Calculated results with some random noise added

{"compound": "bixbyite In2O3", "system": "Si in place of one In atom beside Ga substituting for In", "method": "approximate HSE06", "location of ε(+2/+1) above the valence band edge [eV]": 1.07}
{"compound": "3C-SiC", "system": "B on Si's site", "method": "approximate HSE06", "ε(0/-1) above the valence band maximum [eV]": 0.74}
{"compound": "silicon", "system": "Se_Si substitution paired with the silicon vacancy", "method": "approximate HSE06", "thermodynamic charge transition level (+1/0) from the valence band [eV]": 0.86}
{"compound": "α-Al2O3", "system": "Zn on Al's site", "method": "approximate HSE06", "(+1/0) level measured from the valence band maximum [eV]": 0.41}
{"compound": "monoclinic HfO2", "system": "first-neighbour pair formed by Sc on the Hf sublattice and a single Ta atom replacing Hf", "method": "approximate HSE06", "transition level above valence band (-1/-2) [eV]": 5.4}
{"compound": "rutile GeO2", "space_group": "P42/mnm", "system": "As on the Ge sublattice immediately neighbouring the O vacancy", "method": "approximate HSE06", "+3/+1 ionization level above the VBM [eV]": 2.05}
{"compound": "anatase TiO2", "space_group": "I41/amd", "system": "N on O's site next to N on O's site", "method": "approximate HSE06", "remark": "N_O–N_O(+6) may not be converged; a level of N_O–N_O may be missing", "transition level above valence band (+6/+4) [eV]": 1.52}
{"compound": "cubic Y2O3", "space_group": "Ia-3", "system": "F on O's site next to Ge on Y's site", "method": "approximate HSE06", "-1/-2 thermodynamic level (from VBM) [eV]": 4.48}